Properties predicted by machine learning

We ran ML-r²SCAN on tetragonal TiRh3Bi in P4mm and found that its predicted band gap Eg is 0.0 eV. When the O_i defect in tetragonal Cd2OS in I-42d is calculated with ML-HSE (remark: further charges may be stable), the donor level (+/0) above Ev is 0.7 eV.